At the ML-r2SCAN meta-GGA level, Ir8AlBi2 (C2/m) shows an energy of formation of -0.05 eV per atom. At the ML-r2SCAN+rVV10 level, the MoB(001)/RuSb2(101) interface, coincidence cell 3 (remark: this method failed a lab check) shows a work of separation of 2.65 J/m².